Estimated by a model fitted to DFT

When a BaMg2Sb2 (0001) [P-3m1]/RuGa2 (001) [Fddd] stack is calculated with surrogate r2SCAN+rVV10, the work of separation is 1.6 J/m².
We ran surrogate r2SCAN+rVV10 on a CoPt (001) [P4/mmm]/TiIr3 (111) [Pm-3m] stack and found that its work of separation is 4.9 J/m².
We ran surrogate r2SCAN+rVV10 on a Ta2GaC (0001) [P6_3/mmc]/CdTe (110) [F-43m] stack (remark: this method failed a lab check: work of separation) and found that its work of separation is 2 J/m².
When a MoC (11-20) [P-6m2]/SiO2 (101) [I-42d] stack is calculated with surrogate r2SCAN+rVV10 (remark: this method failed a lab check: work of separation), the work of separation is 2.3 J/m².